Predictions of a model fitted to DFT.

Compound, Space group, System, Functional, Remark, Result
HfZrSe2, P-6m2, "neutral missing Se atom, Se-rich limit", ML-r2SCAN meta-GGA, -, energy of formation 4.55 eV
Ag40I4Br7ClF28, P31m, -, ML-r2SCAN meta-GGA, -, E_form -0.95 eV/atom
Rb2MgZn2Mn2H10, C2/c, "neutral missing Zn atom, Zn-rich limit", ML-r2SCAN meta-GGA, -, energy of formation 0.64 eV
Ama2 Sr2SnS4(010) on Fm-3m SrO(100), -, -, ML-r2SCAN+rVV10, this method failed a lab check, work of separation (WoS) 0.60 J/m²